Calculated results with some random noise added

- monoclinic zirconium(IV) oxide (space group P2$_1$/c, monoclinic), complex formed by a Zr vacancy and a Si substitutional on Zr (V$_{\mathrm{Zr}}$–Si$_{\mathrm{Zr}}$): approximate hybrid DFT (HSE06) (remark: Si_Zr–v_Zr(-4) may not be converged; v_Zr can rearrange into a lower defect) binding energy for Si$_{\mathrm{Zr}}^{×}$ + V$_{\mathrm{Zr}}$′′′′ ⇌ (Si$_{\mathrm{Zr}}$–V$_{\mathrm{Zr}}$)′′′′ (energy cost of separating the pair) 1.74 eV
- monoclinic gallium sesquioxide, complex formed by a Si substitutional on Ga and an Al substitutional on Ga (Si$_{\mathrm{Ga}}$–Al$_{\mathrm{Ga}}$): approximate hybrid DFT (HSE06) binding energy for Al$_{\mathrm{Ga}}^{×}$ + Si$_{\mathrm{Ga}}^{•}$ ⇌ (Al$_{\mathrm{Ga}}$–Si$_{\mathrm{Ga}}$)$^{•}$ (energy cost of separating the pair) -0.07 eV
- wurtzite aluminium nitride (space group P6$_3$mc, hexagonal), complex formed by a S substitutional on N and a B substitutional on Al (S$_{\mathrm{N}}$–B$_{\mathrm{Al}}$): approximate hybrid DFT (HSE06) binding energy for neutral defects (energy cost of separating the pair) 1.29 eV
- 3C-SiC (space group F-43m), Al on Si's site next to C on Si's site: approximate hybrid DFT (HSE06) (remark: Al_Si(0) may not be converged) binding energy for Al$_{\mathrm{Si}}^{×}$ + C$_{\mathrm{Si}}^{×}$ ⇌ (Al$_{\mathrm{Si}}$–C$_{\mathrm{Si}}$)$^{×}$ (energy cost of separating the pair) 0.34 eV